Predictions of a model fitted to DFT for possibly hypothetical materials (not first-principles results).

We ran ML-r2SCAN+rVV10 on hexagonal BeO(10-10) grown on tetragonal CaWO4(001) and found that its minimum interfacial distance is 1.73 Å.